A fitted model's guesses for materials that may not exist (not calculations)

monoclinic PbMoVO5 (P2_1, #4), 300 K / ML-r2SCAN+U / isotopically pure lattice thermal conductivity 2.4 W/(m K)
amorphous Bi65B17Ga15Co3 oxide / ML-r2SCAN+rVV10 (remark: a learned potential made the glass) / density 7.4 g/cm³
orthorhombic La4As2O9 (Aem2, #39) / ML-HSE06 / estimated band gap 4.4 eV
non-crystalline Ge–As (74 at.% Ge and 26 at.% As) / ML-r2SCAN+D3 (remark: a learned potential made the glass) / formation energy -0.1 eV/atom
tetragonal Sn2UCu2Bi3S8 (110) (P422, #89) / ML-r²SCAN / surface energy 0.3 J/m²
P2_13 CoSi (100) with a Fm-3m CeO2 (111) overlayer / ML-r2SCAN+rVV10 (remark: this method failed a lab check) / work of separation 1.8 J/m²
orthorhombic Sc2CdSe4 (Pnma, #62), temperature: 300 / ML-r²SCAN / mean lattice thermal conductivity with one isotope of each element at 300 K by the Boltzmann equation in r2SCAN 2.4 W/(m K)
amorphous Sb64Sc25Sr11 oxide / ML-r²SCAN (remark: a learned potential made the glass) / formation energy -2.3 eV/atom